# ML estimates for known or invented materials (not simulated directly)

[ML-r²SCAN] monoclinic Pd2Co2InNb [P21/c, No. 14]: ΔH_f = -0.19 eV/atom
[ML-r²SCAN+rVV10] amorphous SiO2–BaO–GeO2–B2O3 (71.1 mol% SiO2, 17.5 mol% BaO, 8.2 mol% GeO2, 3.1 mol% B2O3) (remark: a learned potential made the glass): density ρ = 3.04 g/cm3
[ML-r²SCAN] tetragonal SnNiFe2N [I4/mmm, No. 139]: ΔH_f = -0.02 eV/atom
[ML-r²SCAN] CeNiB12 [F-43m]: ρ(300 K) = 32.8 uOhm cm
[ML-r²SCAN+rVV10] Ca(001) on top of B-terminated ReB2(0001) (remark: this method failed a lab check): reversible work per unit area to separate the interface into two free surfaces = 2.38 J m-2
[ML-r²SCAN] CuBe4 [I-4], Cu and Be on each other's sites, charge: 0: total energy change on exchanging the positions of two nearby atoms = 0.19 eV
[ML-r²SCAN] ZrPt3 on InAlAs2(001): interfacial energy σ = 0.88 J m-2
[ML-r²SCAN] rhombohedral K3CuC4N4 [R3c, No. 161]: K_0 = 19.6 GPa